The numbers that follow are not calculations or measurements: all are machine-learned estimates of what the specified method would give. Some random noise has been added.

Evaluating the interface segregation energy (lowest-energy interface site minus semiconductor bulk site) for carbon at a site normally held by Ge in the interfacial region of Ir/Ge(001) (remark: an idealized interface) with surrogate r2SCAN gives about -0.6 eV.
The surrogate r2SCAN functional places the segregation energy (negative when the best interface site is more stable than a site inside the semiconductor) for bismuth substituting for Si at the interface that Si(110) forms with CoSi (remark: an idealized interface) at about -1.87 eV.
[surrogate r2SCAN] The interfacial segregation energy (energy at the preferred interface site, taking the semiconductor interior as zero) for an interface between Al and Si(110) containing the N_i defect (remark: an idealized interface) is -2.0 eV.
Note on the complex formed by Sn on the Ga site and Ta on the Ga site (Sn(Ga)–Ta(Ga)) in beta-gallium oxide (C2/m): pair binding energy (positive means attraction) for neutral pair from neutral constituents with surrogate HSE06 is about -1.2 eV.
[surrogate r2SCAN] The best-site segregation energy for one beryllium atom in place of a host Si atom at the buried interface of a-La₀.₈Si₀.₂O₁.₆-covered Si(001) (remark: an idealized interface; a learned potential made the glass) is -1.51 eV.
At the surrogate r2SCAN level, the segregation energy (final minus initial energy as the dopant leaves the semiconductor interior for the best interface site) for gold at an interstitial site at the interface of HfSi on SiGe(001) (remark: an idealized interface) is -2.23 eV.
Entry for a Ge_Al-Mn_La pair in rhombohedral perovskite LaAlO3: surrogate HSE06 binding energy (positive if they attract) (between neutral defects) = 0.90 eV.
The segregation energy for a single sulfur atom replacing Si at the junction of Y₅Ge₃ and Si(001) (remark: an idealized interface), according to surrogate r2SCAN, is -3.39 eV.
With exchange and correlation described by surrogate r2SCAN+rVV10, the film-substrate work of separation (including relaxation, with the impurity remaining on the surface where it is more stable) for Os(0001) on Ta₂C(011̄2) with chlorine at a dose of 3.3e14 cm^-2 where the two meet (remark: this method has passed no lab check, and failed one on pairs that react) is 2.2 J m⁻².
At the surrogate HSE06 level, the trapping energy (energy released when the neutral cluster binds one more neutral interstitial) for silicon containing a single hafnium interstitial attached to the Be2V complex is 3.4 eV.
Going by surrogate HSE06, the binding energy (positive if they attract) (between neutral defects) for the hydrogen–zirconium complex (H$_\text{Si}$–Zr$_\text{i}$) in zinc blende Si$_{0.5}$Ge$_{0.5}$ (compositionally ordered alloy) should be 2.86 eV.
Based on surrogate HSE06, the pair binding energy (positive if bound) for neutral pair from neutral constituents for Pt on W's site next to interstitial F in 2H-WSe2 (P63/mmc) is estimated at 0.9 eV.
